- non-crystalline silicon aluminum tantalum oxide (Si₀.₄₁Al₀.₄₁Ta₀.₁₈O₁.₈₈₅): ML-r²SCAN+rVV10 (remark: a learned potential made the glass) density 3.64 g/cm³
- AlSb(110) on a Ba₂BiSbO₆(10-14) substrate: ML-r²SCAN+rVV10 with HSE06 band edges valence offset (film less substrate) 1.54 eV
- C₁₂H₈Na₃N₃O₇ (No. 2): ML-r²SCAN+rVV10 hole mass 14.3 m_e
- In₀.₁₈₇₅Al₀.₁₈₇₅Ga₀.₆₂₅As/Ga₀.₅₆₂₅In₀.₄₃₇₅P heterojunction, coherently strained to (001)-oriented GaAs: ML-HSE06 + SOC (remark: this method failed a lab check) hole barrier from the first layer into the second 0.44 eV
- I4/mmm Sr4P2O(101) on Amm2 BaTiO3(100): ML-r²SCAN+rVV10 with HSE06 band edges valence offset (film less substrate) 2.78 eV
- H1 In2 N1 Na1 O5 Rb5 (No. 2): ML-r²SCAN+rVV10 estimated band gap 2.06 eV
- HfMo3Cu2 (P-3m1), (10-11) surface: ML-r²SCAN work function 3.97 eV
- Si/Sn₀.₀₃₁₂₅Ge₀.₉₆₈₇₅ heterojunction, coherently strained to (001)-oriented Si₀.₂₅Ge₀.₇₅: ML-HSE06 + SOC (remark: this method failed a lab check) hole barrier from the first layer into the second -0.74 eV